# Learned estimates of DFT results for known or invented materials

According to ML-r²SCAN+rVV10, the (110) surface of Y3RuO (space group Imma) has a surface energy γ of 1.35 J/m².
According to ML-r2SCAN, the (11-22) surface of Hf4C2BiS (space group P-6m2) has a surface energy γ of 1.51 J/m².